# Neural-network predictions for materials that may not exist (not first-principles results)

When Co2Al2Ag [P-3m1, #164] is calculated with ML-r2SCAN, quasi-harmonic to first order, the average linear CTE at 300 K (r2SCAN) is 12.7 ppm/°C.
We ran ML-r²SCAN on H7W4C2N6 [C2/m] and found that its electron-phonon resistivity at 300 K is 48 μΩ-cm.
When the interface between VNi2Ga and Ga2AsP(110) is calculated with ML-r2SCAN with HSE06 band edges (remark: this method failed a lab check), the Schottky barrier height for electrons is 0.95 eV.
We ran ML-r²SCAN on a neutral carbon vacancy defect (VC) in Ta2CGe [P63/mmc, #194] (C-rich) and found that its ΔEf is 2.02 eV.